Surrogate-model predictions

compound, method, remark, work of separation [J/m²]
Ag(111) on YB-ended YB2(11−21) (aluminium diboride structure), ML-predicted r2SCAN+rVV10, "this method has passed no lab check, and failed one on pairs that react", 1.83
Nb(110)/orthorhombic perovskite-structured NaTaO3(010) interface, ML-predicted r2SCAN+rVV10, this method failed a lab check: a work of adhesion's change between two substrates, 1.07
Pd3B(010) deposited on Al(111), ML-predicted r2SCAN+rVV10, -, 3.91
NiS(11-20) deposited on ZrB2(10-11), ML-predicted r2SCAN+rVV10, -, 2.54
hexagonal ZnS(10-10) [4H polytype] deposited on Zr2N2S(0001), ML-predicted r2SCAN+rVV10, -, 1.16
MoC(11-20) deposited on ScAl3(110), ML-predicted r2SCAN+rVV10, -, 3.17
PtGe(011) deposited on Re(10-10), ML-predicted r2SCAN+rVV10, -, 3.28
CdP2(100) deposited on TlBr(110), ML-predicted r2SCAN+rVV10, -, 0.6
ZnGa2O4(110) deposited on MgRh2O4(110), ML-predicted r2SCAN+rVV10, -, 2.97
Mg(0001)/ilmenite-structured ZnTiO3(10−14) interface, ML-predicted r2SCAN+rVV10, this method failed a lab check: a work of adhesion's change between two substrates, 1.2
CdTe(110) deposited on RbO(011), ML-predicted r2SCAN+rVV10, -, 0.26
Pm-3m TmTl(100) on P63/mmc Sr(10-11), ML-predicted r2SCAN+rVV10, -, 1.72
Sb(0001) deposited on MnTiO3(0001), ML-predicted r2SCAN+rVV10, this method failed a lab check: work of separation, 0.56
P4/mmm PdHg(101) on Fm-3m PbS(100), ML-predicted r2SCAN+rVV10, this method failed a lab check: work of separation, 0.93
Ti3AlN(111) deposited on SrZnO2(001), ML-predicted r2SCAN+rVV10, this method failed a lab check: work of separation, 3.29
WC(10-11) deposited on AuSn(0001), ML-predicted r2SCAN+rVV10, -, 2.96
BaBr2(100) deposited on YF3(010), ML-predicted r2SCAN+rVV10, -, 0.32
FeSi(100) deposited on hexagonal MoTe2(0001), ML-predicted r2SCAN+rVV10, -, 1.09
Fm-3m Co2FeSi(110) on Fm-3m CoSi2(110), ML-predicted r2SCAN+rVV10, -, 3.96
Fm-3m LaH2(111) on Pnma GdGaO3(110), ML-predicted r2SCAN+rVV10, this method failed a lab check: work of separation, 1.44
LuMg(110) deposited on BaMg2As2(10-11), ML-predicted r2SCAN+rVV10, this method failed a lab check: work of separation, 0.96
Ti3SiC2(0001) deposited on SrMg(111), ML-predicted r2SCAN+rVV10, -, 2.29
Pnma Cr3C2(100) on Pm-3m HfIr3(100), ML-predicted r2SCAN+rVV10, -, 5.92
RuAl(110) on PtSi(011) (MnP structure), ML-predicted r2SCAN+rVV10, "this method has passed no lab check, and failed one on pairs that react", 3.14